La4GeAsTe2 (space group P2/m)
functional: ML-r²SCAN
shear modulus μ: 35.2 GPa